ML estimates for possibly hypothetical materials (not first-principles results).

Q: What does ML-r²SCAN+rVV10 give for amorphous W0.08Si0.92 (2.232 g/cm3) (remark: a learned potential made the glass)?
A: The elastic modulus is 117 GPa.

Q: What does ML-r²SCAN+rVV10 give for amorphous B0.55Zn0.4Sn0.05O1.325 (remark: a learned potential made the glass)?
A: The elastic modulus is 70 GPa.

Q: What does ML-r²SCAN+rVV10 give for amorphous Al56Ge31Na7La6 oxide (remark: a learned potential made the glass)?
A: The elastic modulus is 107 GPa.

Task: estimate the ML-r²SCAN+rVV10 result for amorphous NbSiOxNy (Nb:Si = 63:37, O:N = 50:50) (remark: a learned potential made the glass).
Answer: elastic modulus 130 GPa

Task: estimate the ML-r²SCAN+rVV10 result for amorphous Zr0.67Lu0.33O1.835 (remark: a learned potential made the glass).
Answer: elastic modulus 133 GPa

Task: estimate the ML-r2SCAN meta-GGA result for amorphous Co0.73Hf0.08Si0.05B0.14 (remark: a learned potential made the glass; the modulus is about 15% above a fully relaxed glass's).
Answer: elastic modulus 167 GPa

Q: What does ML-r²SCAN+rVV10 give for amorphous Ag0.15Pd0.13Te0.66Se0.06 (remark: a learned potential made the glass)?
A: The elastic modulus is 30.8 GPa.

Q: What does ML-r²SCAN+rVV10 give for melt-quenched amorphous (TiO2)0.81(Al2O3)0.19 (remark: a learned potential made the glass)?
A: The elastic modulus is 136 GPa.

Task: estimate the ML-r²SCAN+rVV10 result for amorphous Hf32Si30Al28Mg10 oxide (remark: a learned potential made the glass).
Answer: elastic modulus 116 GPa

Task: estimate the ML-r²SCAN+rVV10 result for amorphous Si92Mo8 oxide (remark: a learned potential made the glass).
Answer: elastic modulus 65 GPa

Q: What does ML-r²SCAN+rVV10 give for amorphous Sb–Se–S (30 at.% Sb, 40 at.% Se and 30 at.% S) (remark: a learned potential made the glass)?
A: The elastic modulus is 18.2 GPa.

Task: estimate the ML-r²SCAN+rVV10 result for amorphous Si91Pd9 oxynitride with 90% N (remark: a learned potential made the glass).
Answer: elastic modulus 229 GPa